Output of a DFT surrogate for known or invented materials (not simulated directly)

We ran an ML model of a dielectric-dependent hybrid with spin–orbit coupling on PbTiO3/BaTiO3 (substrate: SrTiO3(001)) (remark: this method failed a lab check) and found that its barrier height for electrons going from PbTiO3 to BaTiO3 is -0.1 eV.

We ran an ML model of a dielectric-dependent hybrid with spin–orbit coupling on AgTaO3/Sr0.5Pb0.5ZrO3 on AgTaO3(001) (remark: this method failed a lab check) and found that its barrier height for electrons going from AgTaO3 to Sr0.5Pb0.5ZrO3 is 1.3 eV.